Rough figures, taken from calculations and perturbed at random

According to approximate HSE06, the Si-on-Hf substitution and the Lu_Hf substitutional defect on neighbouring sites in monoclinic HfO2 (remark: some electrons of Lu_Hf–Si_Hf(-2) may be the host's own; some electrons of Lu_Hf–Si_Hf(-3) may be the host's own) has a transition level above valence band (-2/-3) of 5.48 eV.